Rough figures, taken from calculations and perturbed at random

{"compound": "beta-gallium oxide", "space_group": "C2/m", "system": "nitrogen-on-oxygen substitution adjacent to a gallium interstitial (N_O–Gaᵢ)", "method": "approximate hybrid DFT (HSE06)", "binding energy ((N_O-Gaᵢ) (q = 0) formed from N_O (q = -1) + Gaᵢ (q = +1), positive means attraction) [eV]": 1.11}
{"compound": "monoclinic hafnium oxide", "system": "lutetium-on-hafnium substitution adjacent to a niobium-on-hafnium substitution (LuHf–NbHf)", "method": "approximate hybrid DFT (HSE06)", "binding energy (Fermi level at the host's own trapped hole's level, positive means attraction) [eV]": -0.06}
{"compound": "monoclinic HZO", "space_group": "Pc", "system": "lanthanum-on-zirconium substitution adjacent to a vacancy on the oxygen sublattice (LaZr–VO), chemically ordered alloy", "method": "approximate hybrid DFT (HSE06)", "binding energy (neutral defects, positive means attraction) [eV]": 4.36}
{"compound": "4H-silicon carbide", "system": "fluorine-on-carbon substitution adjacent to a vacancy on the silicon sublattice (FC–VSi)", "method": "approximate hybrid DFT (HSE06)", "remark": "v_Si can rearrange into a lower defect", "binding energy ((F_C-V_Si) (q = -1) formed from F_C (q = +1) + V_Si (q = -2), positive means attraction) [eV]": 4.79}